Estimates from a network trained on simulations for possibly hypothetical materials (not simulated directly)

We ran ML-r²SCAN+rVV10 on Ca9As2S6 [P-31m] and found that its directionally averaged lattice thermal conductivity κ_l at 300 K for a monoisotopic composition (Peierls–Boltzmann equation, r2SCAN) is 3.6 W m⁻¹ K⁻¹.
When Dy2CdS4 [Fd-3m] is calculated with ML-r²SCAN+rVV10, the directionally averaged lattice thermal conductivity κ_l at 300 K for a monoisotopic composition (Peierls–Boltzmann equation, r2SCAN) is 5.6 W m⁻¹ K⁻¹.
We ran ML-DFT-r2SCAN on Ba2CO4 [Pnma] (at 300 K) and found that its phonon thermal conductivity of the isotopically pure crystal is 1.09 W m⁻¹ K⁻¹.
When monoclinic Cs2SnS3 [C2/m] (at 300 K) is calculated with ML-DFT-r2SCAN, the phonon thermal conductivity of the isotopically pure crystal is 0.42 W m⁻¹ K⁻¹.
We ran ML-r²SCAN+rVV10 on orthorhombic CaSn2O3 [Pnma] and found that its directionally averaged lattice thermal conductivity κ_l at 300 K for a monoisotopic composition (Peierls–Boltzmann equation, r2SCAN) is 5.8 W m⁻¹ K⁻¹.
We ran ML-r²SCAN+rVV10 on GeMgS [Pnna] (temperature: 300) and found that its directionally averaged lattice thermal conductivity κ_l at 300 K for a monoisotopic composition (Peierls–Boltzmann equation, r2SCAN) is 6.5 W m⁻¹ K⁻¹.
We ran ML-DFT-r2SCAN on FeVO4 [Cc] (at 300 K) and found that its phonon thermal conductivity of the isotopically pure crystal is 4.3 W m⁻¹ K⁻¹.
When monoclinic MnY2S4 [C2/m] (at 300 K) is calculated with ML-DFT-r2SCAN, the phonon thermal conductivity of the isotopically pure crystal is 2.39 W m⁻¹ K⁻¹.
When orthorhombic BaCa2WN4 [Pbca] (at 300 K) is calculated with ML-DFT-r2SCAN, the phonon thermal conductivity of the isotopically pure crystal is 1.82 W m⁻¹ K⁻¹.
We ran ML-DFT-r2SCAN on Be2GaPN4 [C2/c] (at 300 K) and found that its phonon thermal conductivity of the isotopically pure crystal is 54 W m⁻¹ K⁻¹.
When Sr7CaGe4Sb4As4 [P21/m] (at 300 K) is calculated with ML-DFT-r2SCAN, the phonon thermal conductivity of the isotopically pure crystal is 1.23 W m⁻¹ K⁻¹.
When orthorhombic NiGaSeTe [I2_12_12_1] is calculated with ML-DFT-r2SCAN, the directionally averaged lattice thermal conductivity κ_l at 300 K for a monoisotopic composition (Peierls–Boltzmann equation, r2SCAN) is 3.3 W m⁻¹ K⁻¹.
We ran ML-DFT-r2SCAN on triclinic CsP7Au3 [P-1] (temperature: 300) and found that its directionally averaged lattice thermal conductivity κ_l at 300 K for a monoisotopic composition (Peierls–Boltzmann equation, r2SCAN) is 1.24 W m⁻¹ K⁻¹.
We ran ML-DFT-r2SCAN on monoclinic CuInCr4S8 [C2/m] (at 300 K) and found that its phonon thermal conductivity of the isotopically pure crystal is 7.3 W m⁻¹ K⁻¹.
We ran ML-r²SCAN+U on triclinic NiTa2O6 [P-1] (at 300 K) and found that its phonon thermal conductivity of the isotopically pure crystal is 7.8 W m⁻¹ K⁻¹.
When monoclinic Rb4IrO4 [C2/m] is calculated with ML-DFT-r2SCAN, the directionally averaged lattice thermal conductivity κ_l at 300 K for a monoisotopic composition (Peierls–Boltzmann equation, r2SCAN) is 1.27 W m⁻¹ K⁻¹.